Ti2ZnAc2CaO9 (space group P2_1/c, No. 14) / ML-HSE / high-frequency relative permittivity 4.70
amorphous Ni58Al42 oxynitride with 49% N / ML-r²SCAN (remark: a learned potential made the glass) / static dielectric constant 12.9
RuMg3B7 (space group I4_1/acd, No. 142), boron diffusing interstitially, path: the easiest / ML-r2SCAN on a learned potential's paths / activation barrier for hopping 0.56 eV
Zn2SiPTe2 (space group Imm2, No. 44), F_P defect, under the most favorable growth conditions for the defect / ML-r2SCAN with HSE06 band edges (remark: further charges may be stable) / defect formation energy at mid-gap 1.80 eV
Ca2NF (space group Fd-3m, No. 227), Li_Ca defect, under the most favorable growth conditions for the defect / ML-r2SCAN with HSE06 band edges (remark: further charges may be stable) / defect formation energy at mid-gap 0.73 eV
K3Sb (space group Fm-3m), O on Sb's site, in the growth that favours it most / ML-r2SCAN+rVV10 with HSE06 band edges (remark: further charges may be stable) / defect formation energy at mid-gap 1.51 eV
ScZnGe (space group P63/mmc) / ML-r²SCAN / room-temperature resistivity 31.9 μΩ cm
TaYSrBaO6 (space group R3, No. 146) / ML-r²SCAN / estimated energy band gap 4.33 eV
SnGaRbF6 (space group C222, No. 21) / ML-r²SCAN / E_form -2.79 eV/atom
La(111) deposited on TiSi-terminated Ti5Si3(0001) (Mn5Si3 structure) / ML-r2SCAN+rVV10 (remark: this method failed a lab check) / reversible work per unit area to separate the interface into two free surfaces 2.67 J/m^2
GaAgO2 (space group I-42d, No. 122), paired Ag-on-Ga and Ga-on-Ag antisites, charge: 0 / ML-r²SCAN / formation energy of a close antisite pair 2.53 eV
In2BaSe4 (space group Cccm, No. 66), (010) surface, from the bulk band edges / ML-r2SCAN+rVV10 / VBM depth below vacuum 4.33 eV
Ag3K2FrAs2 (space group R-3m, No. 166) / ML-r2SCAN+rVV10 / bulk modulus B 27.2 GPa
Tc4C3Sb (space group P6_3/mmc, No. 194) / ML-r2SCAN+rVV10 / G-modulus 149 GPa
PtSmGeBr7 (space group P-1, No. 2) / ML-r²SCAN / ε_elec from r2SCAN 4.34
KCl(100) deposited on CuAlSe2(101) / ML-r2SCAN+rVV10 with HSE06 band edges / Ev(film) - Ev(substrate) -2.64 eV
OsY2NaO6 (space group P2_1/c, No. 14), neutral V_O defect, in the oxygen-rich limit / ML-r²SCAN / ΔEf 4.80 eV
β-Al0.75In0.5Ga0.75O3–β-Al0.25In0.5Ga1.25O3 heterointerface, (001) orientation, at the in-plane lattice constant of β-Ga2O3 / an ML model of a dielectric-dependent hybrid + spin-orbit coupling (remark: this method failed a lab check) / Ec(second layer) - Ec(first layer) -0.23 eV
PdAgRh2 (space group P4/mmm, No. 123), (103) surface / an ML model of the study of adsorption in HSE06 (starting from r2SCAN's structures) / ΔE_ads(OH) at the HSE06 level 0.24 eV
scheelite-type Mo2BiLiO8 (space group I-4, No. 82), (101) surface, from the bulk band edges / ML-HSE / VBM depth below vacuum 7.48 eV
Bi4ReGdO10 (space group Cm, No. 8) / ML-HSE / high-frequency relative permittivity 6.12
TaAmSr2O6 (space group P2_1/c, No. 14), at 300 kelvin / ML-r²SCAN / κL (isotopically pure) 2.68 W/m·K
C9H7Br2FO2 (space group Cc, No. 9) / ML-r2SCAN+rVV10 / mh* 7.8 m₀
Pb0.5Ba0.5SnO3–KTaO3 heterointerface, (001) orientation, at the in-plane lattice constant of SrTiO3 / an ML model of a dielectric-dependent hybrid + spin-orbit coupling (remark: this method failed a lab check) / Ec(second layer) - Ec(first layer) 0.14 eV
crystalline PtNb gate electrode on a-Al2O3, with 2 O/nm² at the interface / ML-r²SCAN (remark: a learned potential made the glass) / unrelaxed Wad 2.90 J/m^2
arsenic-antimony-tellurium glass (48 at.% As, 14 at.% Sb and 38 at.% Te) / ML-r2SCAN+rVV10 (remark: a learned potential made the glass) / E_form 0.10 eV/atom
Na-Si-Ti-Y-O glass (cation ratio Na:Si:Ti:Y = 50:28:14:8) / ML-r2SCAN with HSE06's shift (remark: a learned potential made the glass; this method failed a lab check) / estimated Tauc gap 4.74 eV
AlSb–Ga0.6875In0.3125As heterointerface, (001) orientation, at the in-plane lattice constant of In0.25Al0.75As / ML-HSE06 + spin-orbit coupling (remark: this method failed a lab check) / Ev(first layer) - Ev(second layer) 0.54 eV
Ge(110) covered by YAu / ML-r²SCAN / γ_int -0.16 J/m^2
Ga (space group I4/mmm, No. 139), Zn at infinite dilution / ML-r²SCAN / solution energy referenced to the solute's elemental chemical potential 0.24 eV
Y3Cu4PbO6 (space group R3) / ML-r2SCAN+rVV10 / estimated energy band gap 0.04 eV
SnAu8Mg2 (space group Immm, No. 71) / ML-r²SCAN / estimated energy band gap 0.00 eV